Approximate values: calculated results with some random noise added.

The approximate DFT-HSE06 functional places the pairing energy for Fermi level in the middle of the gap (energy cost of separating the pair) for N on O's site next to N on O's site in hexagonal La2O3 (P-3m1) (remark: a level of N_O–N_O may be missing) at about 1.45 eV.
For the H_i-V_Ga associate in InGaZnO4 (P2/m, compositionally ordered alloy) (remark: v_Ga can rearrange into a lower defect), we find the approximate DFT-HSE06 pairing energy for Fermi level at the conduction band minimum (energy cost of separating the pair) to be about 2.53 eV.
Note that the approximate PBE0 pairing energy for Ga_Al^0 + N_O^3+ ⇌ (Ga_Al-N_O)^3+ (energy cost of separating the pair) for the N_O-Ga_Al associate in α-Al2O3 (R-3c) is about -0.3 eV.
Evaluating the pairing energy for N_S^1- + Nb_Mo^1- ⇌ (N_S-Nb_Mo)^2- (energy cost of separating the pair) for the Nb_Mo-N_S associate in 2H-MoS2 (P6_3/mmc) with approximate DFT-r2SCAN gives about -0.48 eV.
For Ge on Si's site next to In on Si's site in diamond cubic Si (Fd-3m), we find the approximate DFT-HSE06 pairing energy for Fermi level in the middle of the gap (energy cost of separating the pair) to be about 0.13 eV.
For the F_i-C_O associate in monoclinic ZrO2 (P2_1/c) (remark: C_O–F_i(+4) can rearrange into a lower defect; C_O–F_i can rearrange into a lower defect; F_i can rearrange into a lower defect), approximate DFT-HSE06 gives the pairing energy for C_O^5+ + F_i^1- ⇌ (C_O-F_i)^4+ (energy cost of separating the pair) as about 2.5 eV.
Checked the approximate DFT-HSE06 pairing energy for Ge_La^1+ + Hf_La^1+ ⇌ (Ge_La-Hf_La)^2+ (energy cost of separating the pair) for the Hf_La-Ge_La associate in hexagonal La2O3 (P-3m1) and got 0.63 eV.
In this work, the pairing energy for Mg_Zr^0 + N_O^5+ ⇌ (Mg_Zr-N_O)^5+ (energy cost of separating the pair) for the N_O-Mg_Zr associate in baddeleyite (ZrO2) (remark: Mg_Zr–N_O(+5) has rearranged away from the named sites; Mg_Zr–N_O(+5) may not be converged) at the approximate DFT-r2SCAN level is about 3.02 eV.
Using approximate DFT-r2SCAN, we find that the pairing energy for Ge_Al^2- + Ti_Al^1- ⇌ (Ge_Al-Ti_Al)^3- (energy cost of separating the pair) for the Ti_Al-Ge_Al associate in alpha-Al2O3 (remark: some electrons of Ge_Al–Ti_Al(-3) may be the host's own) is about 0.04 eV.
The table lists the approximate DFT-r2SCAN pairing energy for Li_Ga^2- + Sn_Ga^1+ ⇌ (Li_Ga-Sn_Ga)^1- (energy cost of separating the pair) for the Sn_Ga-Li_Ga associate in wurtzite GaN as about 0.8 eV.
With exchange and correlation described by approximate DFT-HSE06, the pairing energy for C_N^0 + O_N^1+ ⇌ (C_N-O_N)^1+ (energy cost of separating the pair) for the O_N-C_N associate in beta-Si3N4 is 0.2 eV.
The pairing energy for V_Hf^2- + H_i^1+ ⇌ (V_Hf-H_i)^1- (energy cost of separating the pair) that approximate DFT-HSE06 assigns to the H_i-V_Hf associate in HfO2 (Pca2_1) (remark: v_Hf can rearrange into a lower defect) is about 2.0 eV.
Property: pairing energy for La_Ca^1- + O_F^1- ⇌ (La_Ca-O_F)^2- (energy cost of separating the pair); system: the O_F-La_Ca associate in α-CaF2 (remark: the host may rearrange around La_Ca–O_F(-2); the host may rearrange around La_Ca(-1)); approximate DFT-HSE06 value: about 0.5 eV.
